Estimates for ideal, clean interfaces

surrogate r²SCAN+rVV10 predicts that hexagonal BaAgP(10-12) with a hexagonal manganese bismuth (10-10) overlayer (remark: this method failed a lab check: work of separation) has a work of separation (WoS) of 1.1 J/m2. surrogate r²SCAN+rVV10 gives lanthanum(111) on strontium molybdate (001) (remark: this method failed a lab check: a work of adhesion's change between two substrates) an interfacial cleavage energy of 1.5 J/m2. surrogate r²SCAN+rVV10 predicts that tetragonal copper dialuminide (101) with a hexagonal technetium(0001) overlayer has a work of separation (WoS) of 3.9 J/m2. surrogate r²SCAN+rVV10 predicts that rhombohedral PdCoO2(0001) with a tetragonal copper dialuminide (101) overlayer has a work of separation (WoS) of 4.9 J/m2. surrogate r²SCAN+rVV10 predicts that Cmcm VB(010) on P41212 Ti5Si4(001) has a work of separation (WoS) of 4.9 J/m2. surrogate r²SCAN+rVV10 gives rhombohedral LaCuO3(11-20) with an orthorhombic scandium monosilicide (010) overlayer a work of separation (WoS) of 4.1 J/m2. surrogate r²SCAN+rVV10 gives zircon-type terbium arsenate (100) with a fcc nickel(110) overlayer (remark: this method failed a lab check: work of separation) a work of separation (WoS) of 1.3 J/m2. surrogate r²SCAN+rVV10 predicts that I41/amd WB(001) on P63/mmc Zn(0001) has a work of separation (WoS) of 2.4 J/m2. surrogate r²SCAN+rVV10 gives Fd-3m TiW(110) [bcc (110)] on I41/amd Mo2N(101) a work of separation (WoS) of 4.9 J/m2. surrogate r²SCAN+rVV10 predicts that P42/mnm IrO2(101) on P6/mmm YbSi2(11-20) has a work of separation (WoS) of 3.1 J/m2. surrogate r²SCAN+rVV10 predicts that rhombohedral barium hexafluorogermanate (01-12) with a hexagonal magnesium diboride (10-11) overlayer (remark: this method failed a lab check: work of separation) has a work of separation (WoS) of 0.8 J/m2. surrogate r²SCAN+rVV10 predicts that cubic cesium auride (110) with a rhombohedral Ba2BiSbO6(10-11) overlayer has a work of separation (WoS) of 0.7 J/m2.